Task: estimate the ML-r²SCAN result for MgNb2S4 in Pnnm.
Answer: phonon cutoff frequency 438 1/cm

Q: What does ML-r2SCAN+U give for BaCe2O4 in Pnma?
A: The phonon cutoff frequency is 550 1/cm.

Task: estimate the ML-r²SCAN result for Rb5H12N4F5 in Imma.
Answer: phonon cutoff frequency 3678 1/cm

Q: What does ML-r²SCAN give for EuBi2O4Cl in P4/mmm?
A: The phonon cutoff frequency is 570 1/cm.

Task: estimate the ML-r2SCAN+rVV10 result for Sr2Se3Sb in P1.
Answer: phonon cutoff frequency 218 1/cm

Task: estimate the ML-r2SCAN+U result for MgSnTeO6 in P-31c.
Answer: phonon cutoff frequency 736 1/cm

Task: estimate the ML-r²SCAN result for Gd11Fe5O24 in C2.
Answer: phonon cutoff frequency 658 1/cm

Task: estimate the ML-r²SCAN result for ZnCoSi in Pnma.
Answer: phonon cutoff frequency 419 1/cm

Q: What does ML-r²SCAN give for CaMg2SeN in P2/c?
A: The phonon cutoff frequency is 577 1/cm.

Task: estimate the ML-r²SCAN result for GaAs3O9 in C2/c.
Answer: phonon cutoff frequency 1032 1/cm

Q: What does ML-r²SCAN give for Sr5P3O12Cl in P6_3/m?
A: The phonon cutoff frequency is 1116 1/cm.

Task: estimate the ML-r²SCAN result for MgBeO12 in I-42d.
Answer: phonon cutoff frequency 1589 1/cm

Task: estimate the ML-r2SCAN+rVV10 result for Rb2Se3 in Cmc2_1.
Answer: phonon cutoff frequency 258 1/cm

Q: What does ML-r2SCAN+U give for AgPbNiF6 in C2/c?
A: The phonon cutoff frequency is 456 1/cm.

Q: What does ML-r²SCAN give for K3AlF6 in Pna2_1?
A: The phonon cutoff frequency is 680 1/cm.

Task: estimate the ML-r2SCAN+rVV10 result for BaSe in R3m.
Answer: phonon cutoff frequency 169 1/cm